Output of a DFT surrogate for known or invented materials:

When the (100) HgIn₂Te₄ surface (space group Fd-3m) is calculated with ML-r2SCAN meta-GGA, the specific surface energy is 0.22 J/m².
When the (210) Be₄Al₃GaSi₄P₁₂ surface (space group C2) is calculated with ML-r²SCAN+rVV10, the specific surface energy is 1.31 J/m².